These calculated values have been blurred a little, so none is exact.

Approximate r2SCAN+rVV10 with HSE06 band edges | GaSe on GeSe (remark: this method failed a lab check: barrier for holes) | valence band offset of GeSe with respect to GaSe | 1.40 eV
We consider the Bi2Te2S/MoO3 vdW heterojunction (remark: unreliable, as it has next to no gap), for which the approximate r2SCAN+rVV10 with HSE06 band edges conduction band offset of Bi2Te2S with respect to MoO3 is -0.31 eV.
We consider Cu_i migration in Si (No. 227, diamond-cubic, neutral charge state, unpaired electrons: 1) (remark: At the lowest form or the saddle a carrier is only weakly bound, and spreads over much of the supercell), for which the approximate DFT-r2SCAN migration barrier in all three dimensions is about 0.4 eV.
Turning to a substitutional nitrogen impurity at the oxygen site neighboring a substitutional nitrogen impurity at the oxygen site (N_O–N_O) in rhombohedral perovskite AlLaO3, the approximate DFT-r2SCAN complex binding energy for N_O^0 + N_O^0 → (N_O-N_O)^0 (> 0 is attractive) amounts to 0.71 eV.
For a system consisting of a substitutional nitrogen impurity at the oxygen site neighboring a hydrogen interstitial defect (N_O–H_i) in anatase (TiO2) (remark: N_O–H_i(+6) may not be converged), the approximate DFT-HSE06 metastable transition level (7+/6+) below E_c is 3.42 eV.
Density functional theory with approximate DFT-HSE06 puts the double donor level (2+/+) below E_c for a substitutional hafnium impurity at the indium site neighboring interstitial oxygen (Hf_In–O_i) in indium gallium zinc oxide InGaZnO4 (No. 10, an ordered alloy) at about 2.73 eV.
The transition level (0/2−) above E_v that approximate PBE0 assigns to a substitutional aluminum impurity at the silicon site neighboring antisite silicon on the nitrogen sublattice (Al_Si–Si_N) in beta-Si3N4 (No. 176) is 4.6 eV.
Within the approximate LDA (Quantum ESPRESSO, on a learned potential's structure, mesh ang: 32) approximation, the ΔE_seg per defect for a Σ = 19 (331) copper grain boundary with a substitutional sulfur solute on the compact site takes the value about -0.43 eV.
Modelling a cubic MgS (100)/tetragonal CuBSe2 (110) heterostructure with approximate r2SCAN+rVV10 with HSE06 band edges, one finds that the conduction band offset of MgS with respect to CuBSe2 is about -0.30 eV.
Checked the approximate r2SCAN+rVV10 with HSE06 band edges conduction band offset of PdSe2 with respect to MoSe2 for the PdSe2/MoSe2 vdW heterojunction and got about -0.1 eV.
Result for the BiI3/In2Se3-down vdW heterojunction (remark: this method failed a lab check: barrier for holes), approximate r2SCAN+rVV10 with HSE06 band edges level, valence band offset of In2Se3-down with respect to BiI3: about 1.15 eV.
The entry for a substitutional gallium impurity at the indium site neighboring a substitutional molybdenum impurity at the indium site (Ga_In–Mo_In) in c-In2O3 records the approximate DFT-HSE06 complex binding energy for neutral defects (> 0 is attractive) as about 0.4 eV.
Result for a substitutional hafnium impurity at the silicon site neighboring a nitrogen vacancy defect (Hf_Si–v_N) in beta-Si3N4, approximate DFT-HSE06 level, metastable triple donor level (3+/2+) below E_c: 5.05 eV.
